orthorhombic Ta₄Ge (space group #65) by ML-r2SCAN meta-GGA (remark: without LO-TO splitting) => highest phonon wavenumber at q = 0 (without LO–TO splitting) 230 cm⁻¹
orthorhombic YHf₄TeRu₃C₃ (space group #63) by ML-r2SCAN meta-GGA (remark: without LO-TO splitting) => highest phonon wavenumber at q = 0 (without LO–TO splitting) 682 cm⁻¹
MnRh3Sb4 (space group P2/m) by ML-r2SCAN meta-GGA (remark: without LO-TO splitting) => highest phonon wavenumber at q = 0 (without LO–TO splitting) 224 cm⁻¹
triclinic TaTe₄I (space group #2) by ML-r2SCAN meta-GGA (remark: without LO-TO splitting) => highest phonon wavenumber at q = 0 (without LO–TO splitting) 203 cm⁻¹
Ca(BF4)2 (space group C2/c) by ML-r2SCAN meta-GGA (remark: without LO-TO splitting) => highest phonon wavenumber at q = 0 (without LO–TO splitting) 1182 cm⁻¹
tetragonal Sc₅In₅As₃P₃Se₆ (space group #141) by ML-r2SCAN meta-GGA (remark: without LO-TO splitting) => highest phonon wavenumber at q = 0 (without LO–TO splitting) 343 cm⁻¹
orthorhombic ordered Sn₀.₇₅Si₀.₂₅O₂ (space group #71) by ML-r2SCAN meta-GGA (remark: without LO-TO splitting) => highest phonon wavenumber at q = 0 (without LO–TO splitting) 817 cm⁻¹
hexagonal Ba₃NiP₂O₉ (space group #194) by ML-r²SCAN+U (remark: without LO-TO splitting) => highest phonon wavenumber at q = 0 (without LO–TO splitting) 1054 cm⁻¹